Estimates, from a fitted model

# ML-estimated volume per atom [Å³ per atom]; ML-estimated ΔH_f [eV per atom]
ZnInGaSe4: 25.3 -0.76
Cd4CrSb3Si10: 21.1 0.03
LaH4Ba2SO8: 13.03 -2.31
Tm5HSb3: 23.2 -1.03
Hf3TeH7N9: 11.77 -0.48
SmCuSe2ClO6: 15.92 -1.62
CaCu2Al2 (I4/mmm, tetragonal): 18.02 -0.29
ScH7C2SeCl4: 15.53 -0.77
K2Ca18Fe3PtN17: 17.29 -0.91
BaGd2Hf3O10: 13.94 -3.80
Ir17H10: 9.99 0.11
Sm4Ge2S3O7: 15.78 -2.86
DyCrO4F: 14.29 -2.79
VNb7: 17.61 -0.03
TmPtSi: 17.82 -1.22
Li4BiBr8 (Pnma): 26.8 -1.31